Estimates from a network trained on simulations for possibly hypothetical materials (not first-principles results).

According to ML-DFT-r2SCAN, a Va_Ti^{×} center in tetragonal Hf2ZrTiN (P4/mmm, no. 123) (at the Ti-rich extreme) has a formation enthalpy of 2.87 eV.
At the ML-r2SCAN+rVV10 with HSE06 band edges level, a N_i center in triclinic N (P-1, no. 2) (under the most favorable growth conditions for the defect) (remark: further charges may be stable) shows a defect formation energy E^f for a mid-gap Fermi level of 2.71 eV.
At the ML-r2SCAN+rVV10 and HSE06 level, monoclinic Ba6As3IBr2 (C2/m, no. 12) shows a static dielectric constant of 13.8.
At the ML model of the study of adsorption in HSE06+D4 (starting from r2SCAN's structures) level, a (113)-oriented surface of tetragonal Li2MnSb2 (P-4m2, no. 115) shows an energy of adsorption of sulfur from D4-corrected HSE06 of -0.99 eV.
At the ML-r2SCAN and r2SCAN+rVV10 level, tetragonal CoAl2Se4 (P-42c, no. 112) shows an ε_inf of 6.10.
At the ML-DFT-r2SCAN level, orthorhombic CaAl3 (Pmmn, no. 59) shows an unscreened plasma frequency ω_p from the r²SCAN functional of 4.74 eV.
According to ML-DFT-HSE06, tetragonal NaLiCd3Sn3P4Te4 (P-4, no. 81) has a predicted bandgap energy of 1.34 eV.
At the ML-r2SCAN+rVV10 with HSE06 band edges level, Pnma Ni3B(011) on P-4m2 InGaSb2(100) [zincblende (110)] (remark: this method failed a lab check) shows an electron barrier height of -0.03 eV.
At the ML-r2SCAN, quasi-harmonic to first order level, tetragonal Na4ZnCuGe4Pd8Pt2 (I4/mmm, no. 139) shows a direction-averaged linear expansion coefficient α_L(300 K) computed with the r2SCAN functional of 17.2 ×10⁻⁶ K⁻¹.
At the ML-r2SCAN with HSE06 band edges level, a ScPd2Ga/InP(110) stack (remark: this method failed a lab check) shows an electron barrier height of 0.17 eV.
At the ML-DFT-r2SCAN level, rhombohedral Ni3OsO6 (R3, no. 146) shows an elastic shear modulus of 78 GPa.
According to ML-DFT-r2SCAN, Th6N2PSe3 (C2/m) has a ΔE_f of -1.77 eV atom⁻¹.